Learned estimates of DFT results for real and hypothetical materials (not first-principles results)

ML-r2SCAN+D4 gives rhombohedral tetraphosphorus triselenide (P$_4$Se$_3$) in R-3m a bulk modulus B$_0$ of 28.0 GPa.